Machine-learning estimates, not calculations

| Compound | Symmetry | System | Theory | Remark | Result |
|---|---|---|---|---|---|
| alpha-Al2O3 | - | nearest-neighbor pair of a missing aluminum atom and substitutional strontium on the aluminum sublattice | estimated HSE06 | - | complex binding energy, Sr_Al(-1) + v_Al(-1) → Sr_Al–v_Al(-2) 1.49 eV |
| Si-I | - | nearest-neighbour pair of C at a site normally held by Si and one Mn atom in an interstitial position | ML-estimated HSE06 | - | energy gain upon C_Si(0) + Mn_i(0) → C_Si–Mn_i(0) 0.19 eV |
| bulk 2H-MoS2 | - | complex of Hf replacing a Mo atom and Se replacing a S atom | ML-predicted HSE06 | - | binding energy (attraction positive) for Hf_Mo(0) + Se_S(0) → Hf_Mo–Se_S(0) 0.06 eV |
| monoclinic ZrO2 | - | nearest-neighbour configuration of Li at a site normally held by Zr and substitutional Zn on the Zr site | ML-HSE06 | shallow levels aren't counted | position of the 0/-1 level above the VBM 1 eV |
| 3C-SiC | - | Ge on C's site next to Ge on Si's site | estimated HSE06 | - | binding energy of the complex formed via Ge_C(+1) + Ge_Si(0) → Ge_C–Ge_Si(+1) -0.05 eV |
| C | Fd-3m | interstitial Be beside an extra, interstitial Be atom | ML-predicted HSE06 | shallow levels aren't counted | +1/0 transition level relative to the CBM (downward) 1.89 eV |
| tetragonal SrTiO3 | - | one Cu atom in an interstitial position in the first coordination shell of the Hf_Ti substitutional defect | ML-estimated HSE06 | - | pair binding energy (Hf_Ti(0) + Cu_i(+2) → Hf_Ti–Cu_i(+2)) -0.09 eV |
| Si2N2O | Cmc21 | zinc on the silicon site beside tellurium in place of one nitrogen atom | estimated HSE06 | - | defect-pair binding energy for Te_N(+1) + Zn_Si(-1) → Te_N–Zn_Si(0) 2.27 eV |